Neural-network predictions (not simulated directly)

At the ML-r2SCAN+rVV10 with HSE06 band edges level, a film of ferroelectric orthorhombic HfO$_{2}$(100) on loellingite FeAs$_{2}$(101) shows a valence band offset (film relative to the substrate) of -3.48 eV.
At the ML-HSE06 level, the (110) surface of Cs2SnBr6 (space group Fm-3m) (from the bulk band edges) shows a valence band maximum below the vacuum level of 7.49 eV.
At the ML-r²SCAN level, La in the Ag matrix (T = 650 K) shows a grain-boundary segregation free energy ΔG$_{seg}$ of -0.92 eV.
At the ML-r²SCAN level, NaLu$_{4}$BiPtSe$_{2}$O$_{7}$ (space group R3m) (temp. 300 K) shows a lattice thermal conductivity κ$_{pure}$ of isotopically pure material of 3.7 W/(m K).
According to ML-r2SCAN+rVV10 with HSE06 band edges, Fm-3m Al(100) on Cmc21 Bi2GeO5(110) (remark: this method failed a lab check) has a Φ$_{Bn}$ of 0.30 eV.
According to ML-r2SCAN+rVV10 with HSE06 band edges, a film of hexagonal GaN(10$\bar{1}$0) on cubic BaSnO$_{3}$(110) has a valence band offset (film relative to the substrate) of 1.63 eV.
At the ML model of a dielectric-dependent hybrid + SOC level, Ba$_{0.5}$Pb$_{0.5}$TiO$_{3}$/Ba$_{0.5}$Sr$_{0.5}$Sn$_{0.5}$Ti$_{0.5}$O$_{3}$, (001) orientation, at the in-plane lattice constant of La$_{0.5}$Bi$_{0.5}$GaO$_{3}$ (remark: this method failed a lab check) shows a valence band offset (first layer relative to the second layer) of 1.40 eV.
At the ML model of a dielectric-dependent hybrid + SOC level, Sr$_{0.5}$Pb$_{0.5}$TiO$_{3}$/CaSnO$_{3}$, (001) orientation, at the in-plane lattice constant of KSbO$_{3}$ (remark: this method failed a lab check) shows a conduction band offset (second layer relative to the first layer) of 0.54 eV.